* SnTi2Sc (No. 63): ML-r2SCAN B_0 92 GPa